Compound	Method	Remark	Effective gate work function φ_m,eff [eV]
a-ZrO₂ covered by crystalline Rh, with 4.5 O/nm² at the interface	ML-r2SCAN meta-GGA	a learned potential made the glass; this method failed a lab check	5.47